ML estimates for possibly hypothetical materials (not first-principles results)

barium scandium titanium oxide (Ba5ScTi4O15) (Cm) | ML-r2SCAN | B_0 133 GPa
Ba8Sc2Ag6Pd7Rh (P6/m) | ML-r2SCAN | bulk resistivity at room temperature 53 μΩ·cm
crystalline NiZrN2 electrode on a-ZrO2 | ML-r2SCAN (remark: a learned potential made the glass) | work per unit area to separate the interface without relaxation 2.34 J/m²
orthorhombic LaAsTe(001)/tetragonal LaSF(001) interface | ML-r2SCAN+rVV10 with HSE06 band edges | valence band offset (film relative to the substrate) 2.29 eV
Ir (Fm-3m), Zr at infinite dilution | ML-r2SCAN | dissolution energy from the elemental solute -2.32 eV
lithium lanthanum sulfide (LiLaS2) (Pna21), Ca substitutional on La | an ML model of the study of a defect (r2SCAN, against HSE06's band edges) (remark: further charges may be stable) | defect formation energy E_f (E_F at midgap, most favorable chemical potentials) 0.21 eV
iron phosphide (Fe12P5) (R32), (02-21) facet | ML-r2SCAN | work function 4.36 eV
Fm-3m Ir(111) on P43212 Cu2S(100) | ML-r2SCAN+rVV10 with HSE06 band edges (remark: this method failed a lab check) | Schottky barrier height for electrons 0.67 eV
intermetallic V3W5Cu2 (111) (P4mm) | ML-r2SCAN | γ_surf 3.06 J/m²
Al(001)/Sr-ended SrVO3(001) | ML-r2SCAN+rVV10 (remark: this method failed a lab check) | ideal work of separation (W_sep) 1.10 J/m²
Ga2Hf2Sb10O (P-3m1) | ML-r2SCAN | formation energy from the elements -0.40 eV/atom
CdS/Al0.875Ga0.125As on GaAs(001) | ML-HSE06+SOC (remark: this method failed a lab check) | conduction band offset (second layer relative to the first layer) 0.96 eV